# Predictions of a model fitted to DFT for known or invented materials (not simulated directly)

formula; space group; system; method; remark; result
BeGeS3; C222; -; ML-r2SCAN+rVV10; -; ΔH_f -0.69 eV/atom
amorphous Si44Al42Sr14 oxynitride with 6% N; -; -; ML-hybrid DFT (HSE06); a learned potential made the glass; predicted electronic band gap taking tail states into account 4.85 eV
monoclinic Rb₂As₄O₁₁; C2/m; -; ML-DFT (r2SCAN); -; predicted band-gap energy 3.24 eV
Ta3MoNi2B4; Pmm2; -; ML-DFT (r2SCAN); -; plasma frequency ω_p 3.09 eV
hexagonal La₂PtP₂; P6₃/mmc; -; ML-DFT (r2SCAN); -; resistivity ρ at 300 K 73 μΩ cm
orthorhombic LiB₃O₅; P2₁2₁2; -; ML-hybrid DFT (HSE06); -; ΔH_f -2.50 eV/atom
orthorhombic Ba₈La₈InAg₇; Imma; -; ML-DFT (r2SCAN); -; plasma frequency ω_p 1.59 eV
OsPd on top of amorphous HfO₂; -; -; ML-DFT (r2SCAN); a learned potential made the glass; work of adhesion W_ad for rigid separation 1.31 J m-2
rhombohedral Na₄U₃ZrN₈; R-3m; -; ML-DFT (r2SCAN); -; static relative permittivity 24.0
face-centered cubic Pt; -; Au in dilute solid solution; ML-DFT (r2SCAN); -; dissolution energy from the elemental solute 0.22 eV
(2-1-11) trigonal Si₂TiO₆ surface; P-31m; -; ML-DFT (r2SCAN); -; specific surface energy 1.26 J m-2
Si₁₋ₓGeₓ (x = 0.34375)/Al₀.₆₂₅Ga₀.₃₇₅As₀.₄₃₇₅P₀.₅₆₂₅ heterojunction on GaAs(110); -; -; ML-HSE06+SOC; this method failed a lab check; conduction band discontinuity ΔE_c (positive if higher in the second layer) 0.29 eV